Pd3B/zinc sulfide (110) was studied in ML-r2SCAN meta-GGA, where its interface energy equals 1.01 J/m².
Within ML-r2SCAN+rVV10 with HSE06 band edges, monolayer ZrNCl on Pb(100) (remark: this method failed a lab check) is found to have an electron barrier of 0.17 eV.
Within ML-r2SCAN meta-GGA, LuInTeO6 (P312) is found to have a mean electron effective mass of 0.37 m_e.
The (101) surface of GeC6Bi2H18Br4 (P21/c) was studied in ML-r2SCAN+rVV10, where its surface energy equals 0.13 J/m2.